At the ML-r²SCAN+rVV10 level, the SnSe2 monolayer/Mo(111) interface shows an unrelaxed interfacial cleavage energy of 6.47 J/m2.
At the ML-r²SCAN+rVV10 level, the PtSe2 monolayer/Tl(0001) interface shows an unrelaxed interfacial cleavage energy of 0.59 J/m2.
At the ML-r²SCAN+rVV10 level, the MoSi2N4 monolayer/Nb(110) interface shows an unrelaxed interfacial cleavage energy of 0.49 J/m2.
According to ML-r²SCAN+rVV10, the SnSe monolayer/Au(111) interface has an unrelaxed interfacial cleavage energy of 0.89 J/m2.
At the ML-r²SCAN+rVV10 level, the α-In2Se3 monolayer (tetrahedral In down)/Re(10-10) interface shows an unrelaxed interfacial cleavage energy of 4.63 J/m2.
According to ML-r²SCAN+rVV10, the BiOI monolayer/Au(100) interface has an unrelaxed interfacial cleavage energy of 0.48 J/m2.
According to ML-r²SCAN+rVV10, the PbI2 monolayer/Ag(100) interface has an unrelaxed interfacial cleavage energy of 0.40 J/m2.
According to ML-r²SCAN+rVV10, the ZrNCl monolayer/HfSiS interface has an unrelaxed interfacial cleavage energy of 0.24 J/m2.
According to ML-r²SCAN+rVV10, the PbI2 monolayer/PtTe interface has an unrelaxed interfacial cleavage energy of 0.22 J/m2.
At the ML-r²SCAN+rVV10 level, the α-In2Se3 monolayer (octahedral In down)/Rh(100) interface shows an unrelaxed interfacial cleavage energy of 3.63 J/m2.
According to ML-r²SCAN+rVV10, the GeSe monolayer/Pd(100) interface has an unrelaxed interfacial cleavage energy of 2.93 J/m2.
According to ML-r²SCAN+rVV10, the SnO monolayer/RuAl(110) interface has an unrelaxed interfacial cleavage energy of 2.01 J/m2.
At the ML-r²SCAN+rVV10 level, monolayer ZrSe2 on Ir(100) shows an unrelaxed interfacial cleavage energy of 1.80 J/m2.
At the ML-r²SCAN+rVV10 level, monolayer BiOBr on TiC(100) shows an unrelaxed interfacial cleavage energy of 0.33 J/m2.
At the ML-r²SCAN+rVV10 level, monolayer PtTe2 on Pt(110) shows an unrelaxed interfacial cleavage energy of 2.17 J/m2.
According to ML-r²SCAN+rVV10, the antimonene monolayer/W(111) interface has an unrelaxed interfacial cleavage energy of 4.39 J/m2.
At the ML-r²SCAN+rVV10 level, the WSSe monolayer (S side down)/In(001) interface shows an unrelaxed interfacial cleavage energy of 0.39 J/m2.
At the ML-r²SCAN+rVV10 level, the Sb2Te3 monolayer/Hf(0001) interface shows an unrelaxed interfacial cleavage energy of 3.56 J/m2.
According to ML-r²SCAN+rVV10, the WSi2N4 monolayer/TiS2 interface has an unrelaxed interfacial cleavage energy of 0.30 J/m2.
According to ML-r²SCAN+rVV10, the BiOBr monolayer/Pb(100) interface has an unrelaxed interfacial cleavage energy of 0.27 J/m2.
According to ML-r²SCAN+rVV10, the ZrNCl monolayer/CuZn(110) interface has an unrelaxed interfacial cleavage energy of 0.28 J/m2.
At the ML-r²SCAN+rVV10 level, the phosphorene monolayer/Ti(10-11) interface shows an unrelaxed interfacial cleavage energy of 6.22 J/m2.
According to ML-r²SCAN+rVV10, the ZrS2 monolayer/ZrSiSe interface has an unrelaxed interfacial cleavage energy of 0.26 J/m2.
At the ML-r²SCAN+rVV10 level, the GaSe monolayer/PtTe interface shows an unrelaxed interfacial cleavage energy of 0.28 J/m2.
At the ML-r²SCAN+rVV10 level, the arsenene monolayer/Td-WTe2 interface shows an unrelaxed interfacial cleavage energy of 0.26 J/m2.
According to ML-r²SCAN+rVV10, the GeS monolayer/Pd(100) interface has an unrelaxed interfacial cleavage energy of 2.96 J/m2.
At the ML-r²SCAN+rVV10 level, the SnSe2 monolayer/WSi2(110) interface shows an unrelaxed interfacial cleavage energy of 2.58 J/m2.
At the ML-r²SCAN+rVV10 level, the MoSSe monolayer (S side down)/Sb(0001) interface shows an unrelaxed interfacial cleavage energy of 0.26 J/m2.
According to ML-r²SCAN+rVV10, the BiOCl monolayer/Pd(100) interface has an unrelaxed interfacial cleavage energy of 0.77 J/m2.
According to ML-r²SCAN+rVV10, monolayer SnSe2 on Pd(110) has an unrelaxed interfacial cleavage energy of 2.33 J/m2.
At the ML-r²SCAN+rVV10 level, the ZrS2 monolayer/As(0001) interface shows an unrelaxed interfacial cleavage energy of 0.31 J/m2.
According to ML-r²SCAN+rVV10, monolayer SnSe on Ca2N has an unrelaxed interfacial cleavage energy of 2.29 J/m2.